A fitted model's guesses for real and hypothetical materials (not simulated directly).

Crystal  Theory  Unrelaxed work of separation [J/m²]
single-layer BiOI contacted by VN(100)  ML-r2SCAN+rVV10  0.39